ML estimates for known or invented materials (not calculations).

## 1L GeS contacted by Sb(01-12)
ML-r²SCAN+rVV10 results
rigid work of separation: 0.40 J m⁻²

## 1L WSi2N4 contacted by Pt(110)
ML-r²SCAN+rVV10 results
rigid work of separation: 0.74 J m⁻²

## 1L InSe contacted by Pt(111)
ML-r²SCAN+rVV10 results
rigid work of separation: 0.88 J m⁻²

## 1L phosphorene contacted by NbSe2
ML-r²SCAN+rVV10 results
rigid work of separation: 0.31 J m⁻²